Estimates, from a fitted model

Columns: ML-estimated band gap [electron volts]; ML-estimated Debye θ [K]; ML-estimated static dielectric constant; ML-estimated coefficient of thermal conductivity [W/(m K)]
Ce₂EuFeO₆ | 2.03 385 23 3.35
Pb₂.₈Sn₀.₂O₄ | 2.40 195 23 1.12
Ho₂WO₆ (P2₁2₁2₁, #19) | 3.88 405 17 2.95
Mg₆TlH₉C₆ | 2.32 453 11 3.89
EuInAgS₃ | 2.03 213 13 0.88
EuAg₂SnSe₄ | 1.53 158 14 0.53
GaP₀.₈Sb₀.₂ | 1.79 389 12 15.3
Zr₁.₉₄Hf₀.₀₆Se₀.₉₈S₃.₀₂ (P-3m1, #164) | 1.53 257 31 5.6
K₂SiSe₃ | 2.75 171 7.5 0.94
KSr₂BBr₂O₃ | 6.09 226 6.2 1.44
Ga₁.₅Cu₀.₄₆S₂.₅₄ | 2.47 323 9 3.18
Zn₆H₂GeS₇ | 3.00 300 9 1.95
Hf0.98Ag0.02S2 | 2.01 229 26 6.6
HgSe₂ | 1.24 160 27 0.96
RbPb₀.₃₉Ge₀.₆₁I₃ | 1.42 114 15 0.327
K₁.₈Rb₀.₂PdBr₆ | 1.59 138 8 0.73
Cr(SbS2)2 | 0.99 244 43 1.21
KEr₂FeS₇ | 1.47 243 11 1.43
La₂SbAgS₅ | 1.83 257 30 0.75
Cu₀.₉₅Ag₀.₀₅Br₂ | 1.44 142 8 1.60
Y₀.₆Tb₀.₄GaO₃ (P6₃/mmc, #194) | 4.50 502 13 6.0
B3KNb2S10 | 2.06 252 11 1.74
K₂FeGeS₄ | 1.95 244 9 1.56
Co0.4Ag0.6I | 2.29 124 8 0.73
CuP₁.₉₄B₀.₀₆ (P2₁/c, #14) | 1.51 416 14 3.05
Rb₂ZrI₂Cl₄ | 2.87 143 9 0.62
Cs₃MoClO₄ | 4.47 165 6.5 0.83
Hg₇.₅P₀.₀₂As₃.₉₈Cl₆ | 1.77 138 19 0.57
PbSe₀.₉₈S₀.₀₂ | 0.23 164 250 1.63
Fe₁.₅₉Ge₁.₄₁O₄ | 2.47 449 10 4.23
Cs₂Ge₃(GaS₅)₂ | 3.25 219 8 1.15
KBaAsS4 | 2.93 196 10 1.14